Machine-learning estimates, not calculations

At the ML-predicted HSE06 level, the Br_O–Ta_Hf pair in monoclinic HfO2 shows a binding energy for (Br_O-Ta_Hf)′ formed from Br_O^× + Ta_Hf′ (isolated defects minus complex) of 0.83 eV.
According to estimated HSE06, the As_Zr–Sc_Zr pair in monoclinic ZrO2 (P2_1/c) has a binding energy for (As_Zr-Sc_Zr)′′′′ formed from As_Zr′′′ + Sc_Zr′ (isolated defects minus complex) of -0.35 eV.